A fitted model's guesses (not calculations)

Q: What does ML-r²SCAN with HSE06 band edges give for β-Ga2O3(-201) covered by WIr3 (remark: this method failed a lab check)?
A: The electron barrier height is 0.68 eV.

Task: estimate the ML-r²SCAN with HSE06 band edges result for InAlP2(110) covered by ErH2 (remark: this method failed a lab check; 4f levels left out).
Answer: electron barrier height 0.78 eV

Q: What does ML-r²SCAN with HSE06 band edges give for AlN(0001) covered by ScZn (remark: this method failed a lab check)?
A: The electron barrier height is 2.81 eV.

Task: estimate the ML-r²SCAN with HSE06 band edges result for TiCu2Al on Si(111), with segregated B (remark: this method failed a lab check).
Answer: electron barrier height 0.42 eV

Task: estimate the ML-r²SCAN with HSE06 band edges result for MgAg on 3C-SiC(110) (remark: this method failed a lab check).
Answer: electron barrier height 0.74 eV

Q: What does ML-r²SCAN with HSE06 band edges give for Si(111) covered by MgAg (remark: this method failed a lab check)?
A: The electron barrier height is 0.55 eV.

Q: What does ML-r²SCAN with HSE06 band edges give for Si(110) covered by PtGe2 (remark: this method failed a lab check)?
A: The electron barrier height is 0.73 eV.

Task: estimate the ML-r²SCAN with HSE06 band edges result for 4H-SiC(000-1) covered by Ta (remark: this method failed a lab check).
Answer: electron barrier height 0.80 eV

Task: estimate the ML-r²SCAN with HSE06 band edges result for RhPb2 on β-Ga2O3(-201) (remark: this method failed a lab check).
Answer: electron barrier height 0.62 eV

Q: What does ML-r²SCAN with HSE06 band edges give for CaSi on H-terminated diamond(001) (remark: this method failed a lab check)?
A: The electron barrier height is 3.25 eV.

Q: What does ML-r²SCAN with HSE06 band edges give for InAlAs2(001) covered by PdCu3 (remark: this method failed a lab check)?
A: The electron barrier height is 0.62 eV.

Task: estimate the ML-r²SCAN with HSE06 band edges result for diamond(111) covered by FeGe (remark: this method failed a lab check).
Answer: electron barrier height 4.14 eV

Q: What does ML-r²SCAN with HSE06 band edges give for InAs(110) covered by LaNi3 (remark: this method failed a lab check)?
A: The electron barrier height is -0.58 eV.

Q: What does ML-r²SCAN with HSE06 band edges give for ZnSe(110) covered by Fe3Ga (remark: this method failed a lab check)?
A: The electron barrier height is 0.86 eV.

Q: What does ML-r²SCAN with HSE06 band edges give for β-Ga2O3(100) covered by NbPd3 (remark: this method failed a lab check)?
A: The electron barrier height is 0.59 eV.

Q: What does ML-r²SCAN with HSE06 band edges give for GaN(10-10) covered by Ta2Ni (remark: this method failed a lab check)?
A: The electron barrier height is 0.69 eV.